Estimates, from a fitted model

# ML-estimated electrical resistivity [μΩ cm]; ML-estimated Debye temperature [K]
Ge2PPd2 | 41.1 285
YbP2Pt4 | 101 213
Hf3GeC2 | 32.6 445
NaNi2As2 | 54 256
PrYb2B2C | 84 272
Nb2GeRu3 | 119 354
Sc3Co29Si4B10 | 93 524
TmNiAsO | 302 279
Tl2Rh3 [P6_3/mmc, #194] | 94 227
Cr2NiB | 94 618
NbSi [P2_13, #198] | 43.1 539
Y3InN | 37.5 368
Ce2Ga8Se | 45.5 282
Ho3CoB7 | 65 614
Ca3Rh4Ge13 | 138 290
Pd5BiAs | 53 208
Zr0.8Nb0.2Sb [P6_3/mmc, #194] | 129 306
ZrBi2 [P6/mmm] | 81 210
LaMnAl3 | 81 383
Sn4Mn2O | 146 237
SnInPt | 16.6 223
La3As2 | 232 227
SbMo5O2 | 133 297
ScV2 | 81 276